Estimated by a model fitted to DFT

{"formula": "m-HfO2", "case": "interstitial N adjacent to substitutional N on the O site", "xc": "ML-predicted HSE06", "remark": "shallow levels aren't counted", "+6/+4 level, VBM-referenced [eV]": 0.53}